formula	space group	system	method	remark	result
Mg2VMoO6	P1	-	ML-r2SCAN+U	-	hole effective mass 3.7 m_e
Ba$_{3}$CaHf$_{4}$F$_{24}$	R$\bar{3}$m	-	ML-r2SCAN+U	-	CBM effective mass 9.4 m_e
Pt$_{6}$In$_{2}$B	Fm$\bar{3}$m	-	ML-r2SCAN	-	compression modulus 205 GPa
Y2Al3Zn5H15O15	P212121	(100) surface	ML-r2SCAN+U+rVV10	-	surface energy γ 0.88 J/m^2
amorphous Si72La17Ti11 oxynitride with 33% N	-	-	ML-r2SCAN	a learned potential made the glass	predicted electronic gap counting tail states 2.26 eV
CaSnO$_{3}$/KTa$_{x}$Sb$_{1-x}$O$_{3}$ (x = 0.5) on a (001) La$_{0.5}$Bi$_{0.5}$Al$_{0.75}$Sc$_{0.25}$O$_{3}$ substrate	-	-	an ML model of a dielectric-dependent hybrid + spin-orbit coupling	this method failed a lab check	valence band offset ΔE$_{v}$ (positive if lower in the second layer) -0.04 eV
2L-TaCoTe$_{2}$	-	-	ML-r2SCAN+rVV10	this method failed a lab check	separation energy per unit area 0.372 J/m^2
MgI$_{2}$(0001)/BaBiO$_{3}$(20$\bar{1}$) heterostructure	-	-	ML-r2SCAN+rVV10 with HSE06 band edges	-	valence band offset ΔE$_{v}$ (positive if lower in the substrate) -2.92 eV